Estimates, from a fitted model

One useful number: BrGe4H4N2RbS3 has an ML-estimated average volume per atom of 19.92 Å³ per atom.
Here, CsCrH8C2O8 has an ML-estimated atomic volume of 11.06 Å³.
ML-estimated volume per atom (KEu2Ge4O10F): 14.72 Å³
Panel (b): BaCe0.7Nd0.2In0.096Tb0.004O2.85 (Pnma), room-temperature ML-estimated mean atomic volume 17.1 Å³.
BaCl2I6Sc2 exhibits an ML-estimated volume per atom of 38.0 Å^3.
material=Li2EuZrCl3O3, property=ML-estimated volume per atom, value=16.85 Å³
Key facts about H3LiO5Se
• ML-estimated volume per atom: 11.33 Å³ per atom
Here we consider AsBiSr, which has an ML-estimated volume per atom of 28.7 Å^3.